# ML estimates for known or invented materials (not simulated directly)

[ML-r2SCAN+rVV10] melt-quenched amorphous boron silicon oxynitride (B₀.₇₇Si₀.₂₃O₁.₀₂N₀.₃₉₇) (remark: a learned potential made the glass): ρ = 2.0 g cm⁻³
[ML-r2SCAN+rVV10] tetragonal SrRh₄Ge₃ (#123): shear modulus = 61 GPa
[ML-HSE06] tetragonal Rb₃Ta₂NbO₉ (#132): predicted energy band gap = 3.0 eV
[ML-r²SCAN] monoclinic Ag₂ZnIn₂Se₅ (#8): isotope-pure κph at room temperature, averaged over directions (BTE, r2SCAN) = 1.1 W/mK